Machine-learning estimates, not calculations

orthorhombic SrZrO3(101) on a RbH(100) substrate was studied in estimated r²SCAN+rVV10, where its work of separation W_sep equals 1.6 J/m^2.

Ir4Si5(001) on a MgGeAs2(001) substrate was studied in estimated r²SCAN+rVV10 (remark: this method failed a lab check: work of separation), where its work of separation W_sep equals 2 J/m^2.

Within estimated r²SCAN+rVV10, P-3m1 ZrS2(0001) on Cmc21 Ag2GeS3(100) is found to have a work of separation W_sep of 0.3 J/m^2.

Within estimated r²SCAN+rVV10, LaCd(100) on a Ni3P(110) substrate is found to have a work of separation W_sep of 2.9 J/m^2.

VN(100) on a VH2(111) substrate was studied in estimated r²SCAN+rVV10, where its work of separation W_sep equals 1.9 J/m^2.

Ti3Al(10-10) on a VN(100) substrate was studied in estimated r²SCAN+rVV10, where its work of separation W_sep equals 3.7 J/m^2.

Within estimated r²SCAN+rVV10, Pm-3m ErMg(111) on Fm-3m NaCl(100) (remark: this method failed a lab check: work of separation) is found to have a work of separation W_sep of 0.5 J/m^2.

Cu3Ge(100) on an Ir(111) substrate was studied in estimated r²SCAN+rVV10, where its work of separation W_sep equals 4.5 J/m^2.